Surrogate-model predictions

Q: What does surrogate HSE06 give for interstitial C next to interstitial F in BN (F-43m) (remark: shallow levels aren't counted)?
A: The (-1/0) defect level above the top of the valence band is 3.27 eV.

Task: estimate the ML-HSE06 result for the In_Si–Mn_i complex in diamond cubic Si (Fd-3m) (remark: shallow levels aren't counted).
Answer: (0/+1) defect level above the top of the valence band 0.84 eV

Q: What does ML-predicted HSE06 give for the Be_Si–Ge_Si complex in 3C-SiC (remark: shallow levels aren't counted)?
A: The (-1/0) defect level above the top of the valence band is 0.42 eV.

Q: What does ML-predicted HSE06 give for the N_O–N_O complex in m-HfO2 (remark: shallow levels aren't counted)?
A: The (+1/+2) defect level above the top of the valence band is 2.41 eV.

Q: What does surrogate HSE06 give for the K_Al–Li_Al complex in alpha-Al2O3 (R-3c)?
A: The association energy for K_Al′′ + Li_Al′′ -> (K_Al–Li_Al)′′′′ (> 0 is attractive) is -1.34 eV.

Q: What does ML-estimated HSE06 give for N on O's site next to a vacancy of Si in alpha-quartz SiO2 (P3221) (remark: shallow levels aren't counted)?
A: The (0/+1) defect level above the top of the valence band is 2.85 eV.

Q: What does surrogate HSE06 give for Ga on Zr's site next to Sn on Zr's site in monoclinic ZrO2 (P21/c)?
A: The association energy for Ga_Zr^{•} + Sn_Zr^{•} -> (Ga_Zr–Sn_Zr)^{••} (> 0 is attractive) is 0.29 eV.

Task: estimate the surrogate HSE06 result for the Hf_Mo–Cu_i complex in molybdenite (MoS2) (P63/mmc).
Answer: association energy for Hf_Mo′ + Cu_i^{•} -> (Hf_Mo–Cu_i)^{×} (> 0 is attractive) 0.71 eV

Q: What does estimated HSE06 give for Cd on Zr's site next to a vacancy of Hf in HfZrO4 (Pc) (an ordered alloy)?
A: The association energy for E_F = E_v + E_g/2 (> 0 is attractive) is -0.85 eV.

Task: estimate the surrogate HSE06 result for the Br_O–Si_Ga complex in InGaZnO4 (P2/m) (chemically ordered alloy).
Answer: association energy for E_F = E_v + E_g/2 (> 0 is attractive) -0.6 eV

Q: What does ML-predicted HSE06 give for the C_O–Mn_i complex in beta-Ga2O3?
A: The association energy for neutral pair from neutral constituents (> 0 is attractive) is 1.58 eV.

Q: What does ML-estimated HSE06 give for the Hf_Ga–Mn_i complex in wurtzite GaN (remark: shallow levels aren't counted)?
A: The (+2/+3) defect level above the top of the valence band is 1.03 eV.

Q: What does ML-estimated HSE06 give for the Cu_i–O_i complex in C (Fd-3m)?
A: The association energy for Cu_i^{•} + O_i^{×} -> (Cu_i–O_i)^{•} (> 0 is attractive) is 1.04 eV.

Q: What does ML-HSE06 give for the Mg_Al–Sr_Al complex in wurtzite AlN (P63mc)?
A: The association energy for E_F = E_v + E_g/2 (> 0 is attractive) is -0.52 eV.

Task: estimate the ML-HSE06 result for the Si_In–Mn_i complex in bixbyite In2O3 (Ia-3) (remark: shallow levels aren't counted).
Answer: (+3/+4) defect level below the bottom of the conduction band 1.54 eV